These calculated values have been blurred a little, so none is exact.

The short answer is that the approximate r2SCAN shift of the band offsets (Si0.5Ge0.5 less Si) for substitutional N on Ge or Si sites at the Si0.5Ge0.5/Si(001) interface (1.69×10¹⁴ atoms/cm²) (remark: another sort of site lies lower; the alloy is an ordered stand-in) is 0.03 eV.
For a system consisting of a substitutional In impurity (Al or Ga site) at the AlAs/GaAs(001) interface (1.56×10¹⁴ atoms/cm²), the approximate r2SCAN shift of the band offsets (AlAs less GaAs) is 0.01 eV.
System: Sb in place of N at the interface of AlN on GaN(0001) (0.71×10¹⁴ per cm²); functional: approximate r2SCAN; shift of the band offsets (AlN less GaN): -0.06 eV.
The approximate HSE06 shift of the band offsets (In0.5Ga0.5P less GaAs) for N in place of As or P at the interface of In0.5Ga0.5P on GaAs(001) (1.56×10¹⁴ per cm²) is -0.01 eV.
Applied to Bi in place of P at the interface of In0.5Al0.5P on In0.5Ga0.5P(001) (0.78×10¹⁴ per cm²), approximate r2SCAN gives the shift of the band offsets (In0.5Al0.5P less In0.5Ga0.5P) as about 0.0 eV.
For Fe in place of Al, Ga or In at the interface of In0.5Al0.5P on In0.5Ga0.5P(001) (1.55×10¹⁴ per cm²), approximate r2SCAN gives the shift of the band offsets (In0.5Al0.5P less In0.5Ga0.5P) as about -0.01 eV.
We consider a substitutional Sc impurity (Al or Ga site) at the Al0.25Ga0.75As/GaAs(001) interface (1.56×10¹⁴ atoms/cm²), for which the approximate r2SCAN shift of the band offsets (Al0.25Ga0.75As less GaAs) is about 0.0 eV.
The short answer is that the approximate r2SCAN shift of the band offsets (Al0.25Ga0.75N less GaN) for a substitutional In impurity (Al or Ga site) at the Al0.25Ga0.75N/GaN(0001) interface (2.85×10¹⁴ atoms/cm²) is about -0.10 eV.
What does approximate HSE06 give for the shift of the band offsets (AlN less GaN) of a substitutional Sc impurity (Al or Ga site) at the AlN/GaN(0001) interface (2.85×10¹⁴ atoms/cm²)? -0.01 eV.
Based on approximate r2SCAN, the shift of the band offsets (GaP less Si) for Mg in place of Si at the interface of GaP on Si(001) (1.69×10¹⁴ per cm²) is estimated at 0.47 eV.
When a substitutional Bi impurity (As or P site) at the In0.5Al0.5As/InP(001) interface (1.43×10¹⁴ atoms/cm²) is treated with approximate r2SCAN, the shift of the band offsets (In0.5Al0.5As less InP) is about -0.02 eV.
